# Values estimated by a neural network for possibly hypothetical materials

Calculations on a-HfAlSiOxNy (Hf:Al:Si = 57:34:9, O:N = 50:50) with ML-r2SCAN with HSE06's shift (remark: a learned potential made the glass; this method failed a lab check) yield a predicted band gap energy by the Tauc method of 3.63 eV.
Calculations on amorphous Si0.57Hf0.17Al0.16La0.1Ox with ML-r2SCAN with HSE06's shift (remark: a learned potential made the glass; this method failed a lab check) yield a predicted band gap energy by the Tauc method of 6.38 eV.
Calculations on amorphous Zr0.76Hf0.15W0.09Ox with ML-r2SCAN with HSE06's shift (remark: a learned potential made the glass; this method failed a lab check) yield a predicted band gap energy by the Tauc method of 4.42 eV.
With ML-r2SCAN with HSE06's shift, we obtain for amorphous Si0.54Sr0.36Mg0.1Ox (remark: a learned potential made the glass; this method failed a lab check) a predicted band gap energy by the Tauc method of 6.06 eV.
With ML-r2SCAN with HSE06's shift, we obtain for amorphous boron silicon lanthanum oxynitride (B0.46Si0.38La0.16O0.676N0.676) (remark: a learned potential made the glass; this method failed a lab check) a predicted band gap energy by the Tauc method of 4.65 eV.
Calculations on amorphous Al0.75Si0.15Sr0.1Ox with ML-r2SCAN with HSE06's shift (remark: a learned potential made the glass; this method failed a lab check) yield a predicted band gap energy by the Tauc method of 5.75 eV.
Calculations on amorphous Ag0.35Nb0.32Ge0.26Se0.07 with ML-r2SCAN with HSE06's shift (remark: a learned potential made the glass; this method failed a lab check) yield a predicted band gap energy by the Tauc method of 1.91 eV.
With ML-r2SCAN with HSE06's shift, we obtain for amorphous Zr41Sr41Al15Hf3 oxide (remark: a learned potential made the glass; this method failed a lab check) a predicted band gap energy by the Tauc method of 5.30 eV.
Calculations on amorphous La55Zr34Al11 oxide with ML-r2SCAN with HSE06's shift (remark: a learned potential made the glass; this method failed a lab check) yield a predicted band gap energy by the Tauc method of 5.26 eV.
With ML-r2SCAN with HSE06's shift, we obtain for amorphous Te0.29As0.25Se0.24Sb0.22 (remark: a learned potential made the glass; this method failed a lab check) a predicted band gap energy by the Tauc method of 0.89 eV.
Calculations on amorphous Se0.63As0.37 with ML-r2SCAN with HSE06's shift (remark: a learned potential made the glass; this method failed a lab check) yield a predicted band gap energy by the Tauc method of 1.57 eV.
Calculations on amorphous Hf0.59Ta0.28Y0.13Ox with ML-r2SCAN with HSE06's shift (remark: a learned potential made the glass; this method failed a lab check) yield a predicted band gap energy by the Tauc method of 4.98 eV.
Calculations on amorphous Al58P42 oxynitride with 49% N with ML-r2SCAN with HSE06's shift (remark: a learned potential made the glass; this method failed a lab check) yield a predicted band gap energy by the Tauc method of 5.05 eV.
With ML-r2SCAN with HSE06's shift, we obtain for amorphous Al0.51Te0.27As0.22 (remark: a learned potential made the glass; this method failed a lab check) a predicted band gap energy by the Tauc method of 1.56 eV.
Calculations on amorphous S0.41Ge0.33As0.26 with ML-r2SCAN with HSE06's shift (remark: a learned potential made the glass; this method failed a lab check) yield a predicted band gap energy by the Tauc method of 1.22 eV.
With ML-r2SCAN with HSE06's shift, we obtain for amorphous Ta0.38Nb0.31Ti0.31Ox (remark: a learned potential made the glass; this method failed a lab check) a predicted band gap energy by the Tauc method of 4.22 eV.